Estimated by a model fitted to DFT

[ML-estimated r2SCAN+rVV10] Fm-3m SrF2(110) on R-3m KErS2(10-14): work of separation = 0.75 J/m²
[ML-estimated r2SCAN+rVV10] Pm-3m YZn(111) on P4/mbm Hf3Si2(100): work of separation = 3.03 J/m²